Surrogate-model predictions

At the estimated r2SCAN+rVV10 level, the cubic Ti2C (111)/cubic CoSi (111) interface shows an interface separation energy of 5.14 J/m2.
At the estimated r2SCAN+rVV10 level, the antiperovskite Ti3InN (100)/cubic RuAl (110) interface shows an interface separation energy of 4.23 J/m2.